We used a machine-learned model to estimate what the named method would give for every value below; these are not calculations or measurements. Some random noise has been added.

When C at a site normally held by Ge sitting between the amorphous Zr0.8Sc0.2O1.9 film and the Ge(001) surface (remark: an idealized interface; a learned potential made the glass) is treated with estimated r2SCAN, the best-site segregation energy (interface minus semiconductor interior) is about -1.4 eV.
In the case of the Hf_i defect and the Zr_Ga substitutional defect on neighbouring sites in β-Ga2O3, the binding energy (energy released when two neutral defects form a neutral pair) from estimated HSE06 is about -0.6 eV.
Estimated r2SCAN interface segregation energy for substitutional Se on the Ge site in the interfacial region of Ga/Ge(001) (remark: an idealized interface): about -2.37 eV.
For the nearest-neighbour configuration of a single Fe interstitial and Ge occupying one Mo site in bulk 2H-MoS2, the neutral-pair binding energy (positive when the pair is more stable than its separate neutral parts) expected from estimated HSE06 is 1.7 eV.
Turning to Li at an interstitial site located at the Si(111)/Pb boundary (remark: an idealized interface), the estimated r2SCAN interfacial segregation energy amounts to about -0.3 eV.
